compound	symmetry	functional	formation energy with spin-orbit coupling [eV/atom]
Sr2La2Ag2Te3S3	R-3, no. 148	ML-r²SCAN+rVV10	-1.72
Na3BiGa2Se6	P-1, no. 2	ML-r2SCAN	-0.93